# Approximate values from a learned model

Q: What does ML-r2SCAN with HSE06 band edges give for a nickel-on-arsenic antisite in triclinic Ca8Ni2Ag2As4S11 (P-1) (at the chemical potential limit most favorable to the defect) (remark: further charges may be stable)?
A: The formation energy for EF in the middle of the band gap is 1.30 eV.

Q: What does ML-r2SCAN with HSE06 band edges give for a sulfur vacancy in rhombohedral BaTiS3 (R3m) (at the chemical potential limit most favorable to the defect) (remark: further charges may be stable)?
A: The formation energy for EF in the middle of the band gap is -0.82 eV.

Task: estimate the ML-r2SCAN+rVV10 with HSE06 band edges result for Dy on Cd's site in CdInAsS (R3m) (in the growth that favours it most) (remark: further charges may be stable).
Answer: formation energy for EF in the middle of the band gap 1.12 eV

Task: estimate the ML-r2SCAN+rVV10 with HSE06 band edges result for interstitial hydrogen in cubic Fe3VO4 (P-43m) (at the chemical potential limit most favorable to the defect) (remark: further charges may be stable).
Answer: formation energy for EF in the middle of the band gap 1.27 eV

Task: estimate the ML-r2SCAN+rVV10 with HSE06 band edges result for a scandium-on-copper antisite in orthorhombic CuScS2 (Pnma) (at the chemical potential limit most favorable to the defect) (remark: further charges may be stable).
Answer: formation energy for EF in the middle of the band gap 2.31 eV

Task: estimate the ML-r2SCAN+rVV10 with HSE06 band edges result for interstitial H in K3NbSe4 (Pnma) (in the growth that favours it most) (remark: further charges may be stable).
Answer: formation energy for EF in the middle of the band gap 1.68 eV

Q: What does ML-r2SCAN with HSE06 band edges give for Ge vacancy in Ca2GeSiN4 (P21/c) (in the growth that favours it most) (remark: further charges may be stable)?
A: The formation energy for EF in the middle of the band gap is 4.91 eV.

Q: What does ML-r2SCAN with HSE06 band edges give for tellurium substituting for sulfur in orthorhombic IrSbS (Pbca) (at the chemical potential limit most favorable to the defect) (remark: further charges may be stable)?
A: The formation energy for EF in the middle of the band gap is 0.30 eV.